{"formula": "trigonal ZrSe₂(0001)/cubic AlP(110)", "xc": "ML-r2SCAN+rVV10 with HSE06 band edges", "VBM of ZrSe₂ relative to AlP [eV]": 0.36}
{"formula": "TlRuOF₄", "sg": "Cmmm", "xc": "ML-r2SCAN+rVV10", "hole mass [m₀]": 1.07}
{"formula": "Ca₃Zr₂Sb₅Pd₃", "sg": "P6₃/m", "xc": "ML-r2SCAN+rVV10", "ħω_p [eV]": 2.05}
{"formula": "NiPdTe₂", "sg": "P1̄", "xc": "ML-PBEsol+SOC", "bulk resistivity at room temperature [μΩ cm]": 34.3}
{"formula": "CaTe", "sg": "P2₁/m", "xc": "ML-HSE06 hybrid DFT", "ε_∞": 5.85}
{"formula": "CsRbSiS₃", "sg": "C2/m", "xc": "ML-GW (G0W0 from r2SCAN)", "estimated E_g [eV]": 5.30}
{"formula": "tetragonal AgGaS₂(101)/tetragonal BaCu₂O₂(001)", "xc": "ML-r2SCAN+rVV10 with HSE06 band edges", "VBM of AgGaS₂ relative to BaCu₂O₂ [eV]": -0.48}
{"formula": "MgLa on diamond(001)", "xc": "ML-r2SCAN with HSE06 band edges", "remark": "this method failed a lab check", "electron barrier height [eV]": 4.44}